These calculated values have been blurred a little, so none is exact.

We consider Tl dissolved in Rh at 500 K, for which the approximate r2SCAN E_seg,min is -1.2 eV.
Method: approximate r2SCAN; property: E_seg,min; structure: Co in Ta at 750 K; value: -1.2 eV.
Approximate r2SCAN predicts the E_seg,min for Tc in Mo at 400 K to be -0.8 eV.
Approximate r2SCAN predicts the E_seg,min for Bi dissolved in Cu at 600 K to be about -1.39 eV.
The value we adopt for the approximate r2SCAN E_seg,min of Zr dissolved in W at 650 K is -0.76 eV.
With approximate r2SCAN, the E_seg,min for K dissolved in W at 700 K is about -3.35 eV.
Entry for P dissolved in Ta at 450 K: approximate r2SCAN E_seg,min = -3.0 eV.
Modelling Ta in Cu at 500 K with approximate r2SCAN, one finds that the E_seg,min is about -0.9 eV.
